Rough figures, taken from calculations and perturbed at random

## α-quartz SiO2, Hf on Si's site next to a vacancy of O
approximate HSE06 results
remark: at or just beyond a band edge in HSE06
CBM-referenced depth of ε(-1/-2): -0.32 eV

## m-HfO2, C on the O sublattice directly beside F at a site normally held by O
approximate HSE06 results
+4/+2 level below the conduction band minimum: 3.15 eV

## wurtzite GaN, substitutional Ca on the Ga site immediately neighbouring substitutional As on the N site
approximate HSE06 results
remark: As_N–Ca_Ga can rearrange into a lower defect
+2/+1 level below the conduction band minimum: 2.87 eV

## InGaZnO4 (P2/m), vacant Zn site paired with a vacancy on the Zn site, an ordered alloy
approximate HSE06 results
remark: v_Zn–v_Zn(-4) may not be converged; v_Zn–v_Zn can rearrange into a lower defect
depth of the -3/-4 level below the CBM: 0.67 eV

## diamond-cubic Ge, B on Ge's site next to a vacancy of Ge
approximate HSE06 results
ε(-2/-3) measured down from the conduction band edge: -0.29 eV

## monoclinic ZrO2, substitutional Nb on the Zr site with Ga on the Zr sublattice as its nearest neighbour
approximate HSE06 results
distance of the -1/-2 level below the conduction band: 0.84 eV

## HfZrO4 (Pc), W on Hf's site next to a vacancy of Zr, an ordered alloy
approximate HSE06 results
remark: the host may rearrange around W_Hf–v_Zr(+1); a level of W_Hf–v_Zr may be missing
+1/0 transition level relative to the CBM (downward): 3.54 eV